Machine-learning estimates, not calculations

Compound, Functional, Remark, Work of separation [J/m²]
Pm-3m TlBr(110) on Fd-3m ZnAl2O4(110), surrogate r2SCAN+rVV10, -, 0.66
Fd-3m ZrMo2(111) on P6/mmm TaB2(0001), surrogate r2SCAN+rVV10, -, 6.58
P63/mmc V2AlC(0001) on Pm-3m CsBr(100), surrogate r2SCAN+rVV10, this method failed a lab check: work of separation, 0.85
rhombohedral Ni3C(10-14)/tetragonal MoSi2(001), surrogate r2SCAN+rVV10, -, 4.68
tetragonal PtS(100)/cubic GaSb(110), surrogate r2SCAN+rVV10, -, 1.25
β-Mo2N(001)/tetragonal Mn2Au(001), surrogate r2SCAN+rVV10, -, 3.04
monoclinic CuAl(10-1)/hexagonal Ta2AlC(0001), surrogate r2SCAN+rVV10, -, 4.06
Fd-3m Lu2Sn2O7(110) on F-43m LiAlGe(110), surrogate r2SCAN+rVV10, -, 1.42